# ML estimates

Crystal & Method & Remark & Work of separation (WoS) [J m⁻²] \\
\hline
AgMg(110) on a K-terminated cubic perovskite-type KMgF₃(001) substrate & ML-r2SCAN+rVV10 & this method failed a lab check & 0.32 \\
W(110) on a rock salt-type KCl(001) substrate & ML-r2SCAN+rVV10 & this method failed a lab check & 0.41 \\
Rh(111) on a cubic perovskite-type KTaO₃(110) substrate & ML-r2SCAN+rVV10 & this method failed a lab check & 1.09 \\
Cu(001) on Si-ended La2SiO5(010) (X1 oxyorthosilicate structure) & ML-r2SCAN+rVV10 & this method failed a lab check & 0.89 \\
La(111) on a fluorite-type PbF₂(110) substrate & ML-r2SCAN+rVV10 & this method failed a lab check & 2.06 \\
Mo(110) on a N-terminated ε-Fe2N-type Ta₂N(112̄1) substrate & ML-r2SCAN+rVV10 & this method failed a lab check & 3.83 \\
Pd(001) on VSi-ended V3Si(001) (A15 structure) & ML-r2SCAN+rVV10 & this method failed a lab check & 5.01 \\
Y(0001) on KCl(110) (rock salt structure) & ML-r2SCAN+rVV10 & this method failed a lab check & 0.56 \\
AgMg(110) on a wurtzite-type ZnO(112̄0) substrate & ML-r2SCAN+rVV10 & this method failed a lab check & 1.53 \\
Zn(0001) on a C40-type VSi₂(112̄1) substrate & ML-r2SCAN+rVV10 & this method failed a lab check & 1.85 \\
Mo(110) on a rutile-type SnO₂(101) substrate & ML-r2SCAN+rVV10 & this method failed a lab check & 3.64 \\
Cu(001) on a rhenium trioxide-type ReO₃(110) substrate & ML-r2SCAN+rVV10 & this method failed a lab check & 1.10 \\
CoAl(110) on a ThH2-type Pt₂Si(112) substrate & ML-r2SCAN+rVV10 & this method failed a lab check & 3.54 \\
Fe(110) on a rock salt-type KCl(110) substrate & ML-r2SCAN+rVV10 & this method failed a lab check & 0.57 \\
Li(110) on a ZrO2-terminated cubic perovskite-type BaZrO₃(001) substrate & ML-r2SCAN+rVV10 & this method failed a lab check & 1.16 \\
Cu(111) on a bismite-type Bi₂O₃(1̄01) substrate & ML-r2SCAN+rVV10 & this method failed a lab check & 0.80 \\
Fe(110) on a molybdenum disilicide-type WSi₂(110) substrate & ML-r2SCAN+rVV10 & this method failed a lab check & 4.59 \\
Mo(110) on a FeB-type TiB(210) substrate & ML-r2SCAN+rVV10 & this method failed a lab check & 4.81 \\
Ni(111) on a scheelite-type CaWO₄(112) substrate & ML-r2SCAN+rVV10 & this method failed a lab check & 0.88 \\
Os(0001) on a lithium metasilicate-type Li₂SiO₃(100) substrate & ML-r2SCAN+rVV10 & this method failed a lab check & 0.57 \\
CoAl(110) on a δ-MoN-type MoN(101̄0) substrate & ML-r2SCAN+rVV10 & this method failed a lab check & 2.87 \\
V(110) on a CrB-type NbB(010) substrate & ML-r2SCAN+rVV10 & this method failed a lab check & 4.90 \\
Pt(001) on a rock salt-type TiC(001) substrate & ML-r2SCAN+rVV10 & this method failed a lab check & 3.59 \\
Co(0001) on a ThH2-type Pt₂Si(101) substrate & ML-r2SCAN+rVV10 & this method failed a lab check & 3.20 \\
Be(0001) on NaTaO3(010) (orthorhombic perovskite structure) & ML-r2SCAN+rVV10 & this method failed a lab check & 0.59 \\
In(101) on PbF2(111) (fluorite structure) & ML-r2SCAN+rVV10 & this method failed a lab check & 0.41 \\
Hf(0001) on a TiSi₂(111) (C54 type) substrate & ML-r2SCAN+rVV10 & this method failed a lab check & 3.86 \\
Ni(001) on a scheelite-type HfGeO₄(001) substrate & ML-r2SCAN+rVV10 & this method failed a lab check & 1.59 \\
Al₃Sc(111) on a SiO₂(0001) (quartz type) substrate & ML-r2SCAN+rVV10 & this method failed a lab check & 0.24 \\
Re(0001) on a TiO2-terminated cubic perovskite-type SrTiO₃(001) substrate & ML-r2SCAN+rVV10 & this method failed a lab check & 1.79 \\
La(001) on a Ta-terminated TaN(0001) (ε-TaN type) substrate & ML-r2SCAN+rVV10 & this method failed a lab check & 3.35 \\
CuZn(110) on a Zr-terminated orthorhombic perovskite-type SrZrO₃(101) substrate & ML-r2SCAN+rVV10 & this method failed a lab check & 1.10 \\